# Machine-learning estimates for possibly hypothetical materials

| Crystal | Space group | System | Theory | Remark | Result |
|---|---|---|---|---|---|
| crystalline AlV/amorphous HfSiO4 gate stack, interfacial oxygen 4.5 nm⁻² | - | - | ML-r²SCAN | a learned potential made the glass; this method failed a lab check | EWF 4.20 eV |
| RuAl(110) on top of ZnTiO3(0001) | - | - | ML-r2SCAN+rVV10 | this method failed a lab check | reversible work per unit area to separate the interface into two free surfaces 1.30 J m-2 |
| Zn/amorphous HfO2 gate stack | - | - | ML-r²SCAN | a learned potential made the glass | unrelaxed W_sep 0.84 J m-2 |
| 1L-HfSe2/AuIn2(111) interface | - | - | ML-r2SCAN+rVV10 | - | unrelaxed work of adhesion 0.48 J m-2 |
| CdS(110) [F-43m]/BeS(110) [F-43m] | - | - | ML-r2SCAN+rVV10 | this method failed a lab check | work per unit area to separate the interface into two free surfaces 0.29 J m-2 |
| amorphous Mg63Y24As13 oxide | - | - | ML-HSE | a learned potential made the glass | estimated electronic band gap taking tail states into account 4.57 eV |
| crystalline AuC on amorphous Al2O3 with 7 O/nm² between them | - | - | ML-r²SCAN | a learned potential made the glass; this method failed a lab check | EWF 5.60 eV |
| Y3PdZn3 | Imm2 | - | ML-r²SCAN | - | shear modulus 22.5 GPa |
| Ag2CuF8 | P21/c | (Ag_Cu + Cu_Ag) defect complex, charge: 0 | ML-r²SCAN | - | antisite pair formation energy (nearby sites) 0.79 eV |
| Ti4SnC3 | P63/mmc | (10-11) surface | ML-r²SCAN | - | vacuum work function 3.82 eV |
| FeCo2Si/ZnO(000-1) contact | - | - | ML-r2SCAN with HSE06 band edges | this method failed a lab check | Schottky barrier height for electrons -0.14 eV |
| BeS(111)B [F-43m]/BaI2(100) [Pnma] junction | - | - | ML-r2SCAN+rVV10 with HSE06 band edges | - | hole barrier from BeS into BaI2 0.18 eV |